Predictions of a model fitted to DFT for possibly hypothetical materials (not calculations)

Compound & Symmetry & System & Theory & Migration barrier [eV] \\
\hline
TlBiPa2O8 & I-4 & O migration by the vacancy mechanism, charge: -2, path: the easiest & ML-HSE06 on a learned potential's paths & 0.53 \\
GaSc2Sb3 & I-4m2 & diffusion of interstitial Sb, path: the easiest & ML-r2SCAN+rVV10 on a learned potential's paths & 0.27 \\
Ra2Hf7O16 & R-3 & Ra migration by the vacancy mechanism, charge: 2, path: the easiest & ML-HSE06 on a learned potential's paths & 1.27 \\
BiMg3As & Pm-3m & diffusion of interstitial Mg, ion charge: 2, path: the easiest & ML-HSE06 on a learned potential's paths & 0.38 \\
Cu2SiS3 & Cmc2_1 & migration of the Cu vacancy, ion charge: 1, path: the easiest & ML-r2SCAN on a learned potential's paths & 0.67 \\
BaNa2GeO4 & I-42m & migration of the O vacancy, ion charge: -2, path: the easiest & ML-r2SCAN on a learned potential's paths & 0.55 \\
IrAsS & P4/nmm & diffusion of interstitial S, path: the easiest & ML-HSE06 on a learned potential's paths & 0.92 \\
FeMgFrF6 & Imma & diffusion of interstitial F, ion charge: -1, path: the easiest & ML-r2SCAN+U on a learned potential's paths & 0.27 \\
SmKS2 & P6_3/mmc & migration of the K vacancy, ion charge: 1, path: the easiest & ML-HSE06 on a learned potential's paths & 0.74 \\
ordered Hg0.5Cd0.5S & R3m & migration of the Hg vacancy, ion charge: 3, path: the easiest & ML-r2SCAN+rVV10 on a learned potential's paths & 0.81 \\
Ir2SnO6 & Pmn2_1 & migration of the O vacancy, ion charge: -2, path: the easiest & ML-r2SCAN+U on a learned potential's paths & 2.20 \\
Fe2BaS4 & P4/nbm & migration of the Fe vacancy, ion charge: 3, path: the easiest & ML-r2SCAN+rVV10 on a learned potential's paths & 1.18 \\
SiSe2 & I-42d & migration of the Se vacancy, ion charge: -2, path: the easiest & ML-r2SCAN on a learned potential's paths & 0.89 \\
GeAs2B4 & R-3m & migration of the Ge vacancy, ion charge: 2, path: the easiest & ML-r2SCAN+rVV10 on a learned potential's paths & 2.12 \\
Cu2GeTe3 & Imm2 & Cu migration by the vacancy mechanism, path: the easiest & ML-r2SCAN on a learned potential's paths & 0.80 \\
AlZnAgO3 & Cm & migration of the Ag vacancy, ion charge: 1, path: the easiest & ML-HSE06 on a learned potential's paths & 0.40 \\